These calculated values have been blurred a little, so none is exact.

Evaluating the interface separation energy for Fd-3m C(100) on P41212 SiO2(001) with approximate r2SCAN+rVV10 gives about 4.0 J/m2.
We report the approximate r2SCAN lowest energy found relative to the nearest-neighbour configuration for defects 4.56 Å apart in charge state 0 for Cu on Zn's site next to Ga on Zn's site in wurtzite ZnO (P63mc) as 0.10 eV.
For the CBO (PtTe2 − Mo0.75W0.25S2) of a PtTe2/Mo0.75W0.25S2 van der Waals heterostructure, approximate r2SCAN+rVV10 with HSE06 band edges yields 0.24 eV.
Property: CBO (CuBS2 − InSe); system: I-42d CuBS2(110) on R3m InSe(0001); approximate r2SCAN+rVV10 with HSE06 band edges value: 1.5 eV.
With exchange and correlation described by approximate r2SCAN, the (0/2+) thermodynamic transition level above the valence band edge for the H–Si complex (H_i–Si_Al) in AlAs is about 0.16 eV.
Checked the approximate r2SCAN complex binding energy (positive = bound) for F_O⁺ + V_Hf⁴⁻ -> (F_O–V_Hf)³⁻ for the vacancy–F complex (V_Hf–F_O) in zircon-type HfO4Si (remark: v_Hf(-4) may not be converged) and got about 2.56 eV.
If approximate r2SCAN is used for diffusion of the O_Si-V_Si complex in 4H-CSi (net charge 0, unpaired electrons: 2) (remark: In r2SCAN the search met a form with two or more host atoms on other elements' sites, 5.6 eV under the path's top; The r2SCAN search in 96 sites also met a path whose top is at only about 6.6 eV; If the spin changes on the way, to 0 unpaired electrons, the barrier in r2SCAN could be as low as 5.44 eV; If the spin changes on the way, to 0 unpaired electrons, the barrier in HSE06 could be as low as 5.82 eV, or lower if opposite spins part; In r2SCAN, in the smaller cell, this record's own spin lies at only 6.23 eV at the highest saddle of the path with 0 unpaired electrons), the resulting E_m in the (0 0 1) plane is about 7.3 eV.
According to approximate HSE06, the E_m in the (0 0 1) plane for diffusion of the La_Al-V_Al complex in AlN (triply negative) equals 3.5 eV.
[approximate r2SCAN] The energy of the highest-lying transition state in which the impurity atom moves for diffusion of the Cu_Zr-V_Zr complex in rocksalt NZr is about 2.7 eV.
In this work, the VBO (MoSe2 − WSSe) for a WSSe/MoSe2 van der Waals heterostructure (remark: this method failed a lab check: barrier for holes) at the approximate r2SCAN+rVV10 with HSE06 band edges level is -0.60 eV.
In the approximate HSE06 description of the vacancy–O complex (V_C–O_C) in 4H-CSi, the complex binding energy (positive = bound) for O_C²⁺ + V_C⁰ -> (O_C–V_C)²⁺ is 1.30 eV.
With approximate r2SCAN+rVV10 with HSE06 band edges, the CBO (ZrSSe − GaTe) for a ZrSSe/GaTe van der Waals heterostructure is -1.54 eV.
The predicted solute segregation energy ΔE_seg referenced to a bulk-like site in Ge for the Ge/Si0.25Ge0.75(001) heterojunction with an interfacial Ge or Si atom replaced by N (incorporated dose: 1.59x10^14 at/cm2) (remark: another sort of site lies lower; the alloy is an ordered stand-in), using approximate HSE06, is -0.1 eV.
Question: For N on O's site next to Y on Hf's site in HfSiO4 (I41/amd) (remark: N_O–Y_Hf(+4) may not be converged; the host may rearrange around N_O–Y_Hf(+4); N_O(+5) may not be converged; the host may rearrange around N_O(+5)), what is the complex binding energy (positive = bound) for N_O⁵⁺ + Y_Hf⁻ -> (N_O–Y_Hf)⁴⁺ in approximate PBE0? Answer: about 1.2 eV.
Entry for the rhombohedral LaAlO3 (10-14)/BiAlO3 (11-20) heterojunction: approximate r2SCAN+rVV10 with HSE06 band edges CBO (LaAlO3 − BiAlO3) = about 1.2 eV.
In the approximate r2SCAN description of diffusion of the Ti_Ni-V_Ni complex in Ni, the energy of the highest-lying transition state in which the impurity atom moves is about 0.5 eV.
For the PbS (100)/Rb2S5 (001) heterojunction, the VBO (PbS − Rb2S5) at the approximate r2SCAN+rVV10 with HSE06 band edges level of theory is about 1.4 eV.
Turning to Sn hopping between interstitial positions in α-quartz GeO2 (net charge +4) (remark: r2SCAN's barrier changed by -0.35 eV from the smaller supercell to the larger, so it may not be converged in the cell's size), the approximate r2SCAN barrier to migration in the [0 0 1] direction amounts to 1.01 eV.
